These calculated values have been blurred a little, so none is exact.

System: indium replacing germanium or silicon at the interface between the Ge layer and the Si₀.₂₅Ge₀.₇₅(001) substrate (1.59×10¹⁴ per cm²) (remark: the alloy is an ordered stand-in); functional: approximate r²SCAN; dopant energy in bulk Ge relative to bulk Si₀.₂₅Ge₀.₇₅: -0.04 eV.
System: a substitutional P impurity (Ge or Si site) at the Si₀.₅Ge₀.₅-on-Si(111) interface (1.95×10¹⁴ per cm²) (remark: the alloy is an ordered stand-in); functional: approximate HSE06; site energy inside Si₀.₅Ge₀.₅ with respect to that inside Si: 0.1 eV.
In the approximate HSE06 description of carbon occupying the arsenic site at the boundary between the AlAs layer and the underlying GaAs(001) (1.56×10¹⁴ per cm²), the impurity energy difference (AlAs bulk minus GaAs bulk) is -0.4 eV.
For a substitutional Se impurity (Ge or Si site) at the Si₀.₅Ge₀.₅-on-Si(111) interface (1.95×10¹⁴ per cm²) (remark: the alloy is an ordered stand-in), the site energy inside Si₀.₅Ge₀.₅ with respect to that inside Si at the approximate HSE06 level of theory is -0.02 eV.
For reference, the approximate r²SCAN dopant energy in bulk Ge relative to bulk Si₀.₂₅Ge₀.₇₅ for antimony replacing germanium or silicon at the interface between the Ge layer and the Si₀.₂₅Ge₀.₇₅(001) substrate (1.59×10¹⁴ per cm²) (remark: the alloy is an ordered stand-in) is about 0.1 eV.
System: Te in place of Ge or Si at the interface of Si0.5Ge0.5 on Si(110) (1.19×10¹⁴ per cm²) (remark: the alloy is an ordered stand-in); functional: approximate HSE06; site energy inside Si₀.₅Ge₀.₅ with respect to that inside Si: -0.18 eV.
The site energy inside Si₀.₅Ge₀.₅ with respect to that inside Si obtained with approximate HSE06 for F as an interstitial at the interface of Si0.5Ge0.5 on Si(001) (1.69×10¹⁴ per cm²) (remark: the alloy is an ordered stand-in) is 0.0 eV.
The approximate r²SCAN prediction for the impurity energy difference (In₀.₅Al₀.₅P bulk minus In₀.₅Ga₀.₅P bulk) of Sn substituting for Al, Ga or In at the In₀.₅Al₀.₅P/In₀.₅Ga₀.₅P(001) interface (1.55×10¹⁴ per cm²) is about 0.08 eV.
For Mg replacing Ga or In at the interface of In₀.₅Ga₀.₅As grown on InP(001) (1.43×10¹⁴ per cm²), the impurity energy difference (In₀.₅Ga₀.₅As bulk minus InP bulk) expected from approximate HSE06 is -0.17 eV.
Turning to Ge replacing Al or Ga at the interface of Al₀.₅Ga₀.₅As grown on GaAs(001) (1.56×10¹⁴ per cm²), the approximate HSE06 impurity energy difference (Al₀.₅Ga₀.₅As bulk minus GaAs bulk) amounts to about -0.12 eV.
The approximate r²SCAN number for the impurity energy difference (In₀.₂₅Ga₀.₇₅N bulk minus GaN bulk) of F as an interstitial at the interface of In0.25Ga0.75N on GaN(0001) (2.85×10¹⁴ per cm²) is -0.7 eV.
[approximate HSE06] The impurity energy difference (AlN bulk minus GaN bulk) for selenium occupying the nitrogen site at the boundary between the AlN layer and the underlying GaN(0001) (2.85×10¹⁴ per cm²) is 0.72 eV.
For Be in place of Ge or Si at the interface of Si0.5Ge0.5 on Ge(001) (1.55×10¹⁴ per cm²) (remark: the alloy is an ordered stand-in), the site energy inside Si₀.₅Ge₀.₅ with respect to that inside Ge expected from approximate HSE06 is about 0.5 eV.
Within approximate HSE06, the impurity energy difference (In₀.₅Al₀.₅As bulk minus In₀.₅Ga₀.₅As bulk) for Mg in place of Al, Ga or In at the interface of In0.5Al0.5As on In0.5Ga0.5As(001) (1.44×10¹⁴ per cm²) comes to 0.08 eV.
Estimated impurity energy difference (In₀.₂₅Ga₀.₇₅As bulk minus GaAs bulk) for Mn replacing Ga or In at the interface of In₀.₂₅Ga₀.₇₅As grown on GaAs(001) (1.56×10¹⁴ per cm²) (approximate HSE06): 0.0 eV.
Approximate HSE06 impurity energy difference (In₀.₅Al₀.₅As bulk minus In₀.₅Ga₀.₅As bulk) for Mn substituting for Al, Ga or In at the In₀.₅Al₀.₅As/In₀.₅Ga₀.₅As(001) interface (1.44×10¹⁴ per cm²): about 0.10 eV.
Approximate r²SCAN site energy inside Si₀.₇₅Ge₀.₂₅ with respect to that inside Si for a substitutional Se impurity (Ge or Si site) at the Si₀.₇₅Ge₀.₂₅-on-Si(001) interface (1.69×10¹⁴ per cm²) (remark: the alloy is an ordered stand-in): about -0.07 eV.
